# Predictions of a model fitted to DFT for known or invented materials (not calculations)

Formula & Space group & System & Method & Remark & Result \\
\hline
rhombohedral SrCeP2S8 & R-3, No. 148 & - & ML-r2SCAN+rVV10 & - & mean electron mass 35 m_e \\
lithium(110)/platinum disulfide (0001) interface & - & - & ML-r2SCAN+rVV10 & this method failed a lab check & work of separation 1.77 J/m² \\
orthorhombic La(CN2)F & Cmcm, No. 63 & - & ML-r2SCAN & - & static permittivity 14.5 \\
Ag3AuAl3 & Cmcm & - & ML-r2SCAN, from the Fermi surface & - & mean plasma frequency 5.48 eV \\
NiAl2O4 & Imma & - & ML-r2SCAN+U and HSE06 & - & electronic permittivity 3.35 \\
monoclinic La2ZnPtO6 & C2/m, No. 12 & - & ML-r2SCAN+U and HSE06 & - & electronic permittivity 5.16 \\
tetragonal SnScGaSe4 & I-4, No. 82 & - & ML-r2SCAN & - & predicted band gap 1.80 eV \\
LiSr3NbO6 & C2 & - & ML-HSE06 & - & electronic permittivity 3.57 \\
titanium nitride (001)/lithium oxide (110) interface & - & - & ML-r2SCAN+rVV10 with HSE06 band edges & - & electron barrier 2.65 eV \\
amorphous Al51Si32Ti11Sr6 oxide & - & - & ML-r2SCAN & a learned potential made the glass & static dielectric constant 7.7 \\
a-SiO2/a-HfO2 (oxide layer: 50% Lu + 50% Tl) & - & - & ML-r2SCAN & a learned potential made the glass; this method failed a lab check; the HfO2 is largely crystalline & threshold shift -0.742 V \\
orthorhombic BaMoO4 (barium molybdate) & Cmcm, No. 63 & - & ML-r2SCAN+U+rVV10 & - & shear modulus 16.4 GPa \\
rhombohedral YSc3Rh4 & R-3m, No. 166 & (10-14) facet & an ML model of the study of adsorption in HSE06 (starting from r2SCAN+rVV10's structures) & - & adsorption energy of S by HSE06 -2.80 eV \\
monoclinic RbVS2 & P21, No. 4 & - & ML-r2SCAN+rVV10 & - & hole mass 4.4 m_e \\
trigonal Ir3Cu2 & P-3m1, No. 164 & (10-13) facet & ML-r2SCAN & - & work function 5.18 eV \\
Ir6ZnAl5 & P-3m1 & (11-20) surface & an ML model of the study of adsorption in HSE06 (starting from r2SCAN+rVV10's structures) & - & adsorption energy of S by HSE06 -1.78 eV \\
monoclinic CsCaGeO3(OH) & P21, No. 4 & - & ML-r2SCANh & - & energy of formation -2.15 eV/atom \\
trigonal K2CeAs2O6 & P-3m1, No. 164 & As/O site exchange, charge: 0 & ML-r2SCAN & - & energy to exchange two nearby atoms 5.26 eV \\
triclinic Ag4Te3P4Se & P-1, No. 2 & As_Se, at the chemical potential limit most favorable to the defect & ML-r2SCAN with HSE06 band edges & further charges may be stable & formation energy with Fermi level in mid gap 0.52 eV \\
Pt(111) on La2SiO5(−101) (X1 oxyorthosilicate structure) & - & - & ML-r2SCAN+rVV10 & this method failed a lab check & work of separation 1.14 J/m² \\
a-Ca-Si-O-N (cation ratio Ca:Si = 66:34, N/(N+O) = 0.52) & - & - & ML-r2SCAN & a learned potential made the glass & static dielectric constant 13.4 \\
molybdenum(110)/sodium fluoride (001) interface & - & - & ML-r2SCAN+rVV10 & this method failed a lab check & work of separation 0.41 J/m² \\
P4/nmm CaHI(001) on Fd-3m Si(100), fit 2 & - & - & ML-r2SCAN+rVV10 & this method failed a lab check & work of separation 0.26 J/m² \\
lithium iodide (100)/hexagonal niobium nitride (10-11) interface, lattice match 4 & - & - & ML-r2SCAN+rVV10 & this method failed a lab check & work of separation 1.31 J/m² \\
Cu4TiTe4 & P-43m & neutral Cu vacancy, Cu-rich & ML-r2SCAN+rVV10 & - & defect formation energy 0.21 eV \\
PdBi2 on In2AsP(110) & - & - & ML-r2SCAN & - & interface energy 0.62 J/m² \\
La3CaAl4 & Pmmn & - & ML-r2SCAN & - & energy of formation -0.40 eV/atom \\
a-TiSrZrHfOx (Ti:Sr:Zr:Hf = 52:21:16:11) & - & - & ML-r2SCAN+rVV10 & a learned potential made the glass & formation energy -3.47 eV/atom \\
NaAg4Br6 & Amm2 & - & ML-HSE06 & - & predicted band gap 0.00 eV \\
amorphous Al47Ge31Na17Ti5 oxide & - & - & ML-r2SCAN & a learned potential made the glass & static dielectric constant 8.2 \\
trigonal Ba2GaTaO6 & P-3m1, No. 164 & (10-13) facet & ML-r2SCAN & - & ionization energy 5.26 eV \\
ZnCd3Se4 & R3m & - & ML-r2SCAN & - & mean lattice thermal conductivity with one isotope of each element at 300 K by the Boltzmann equation in r2SCAN 4.8 W/(m K) \\